Within ML-r2SCAN with spin–orbit coupling, Bi6 Mo2 O15 in C2 is found to have a r²SCAN energy gap with spin-orbit interaction of 2.76 eV.